TiMoC2 (space group P4/mmm) | ML-r²SCAN | elastic anisotropy (universal index): 0.11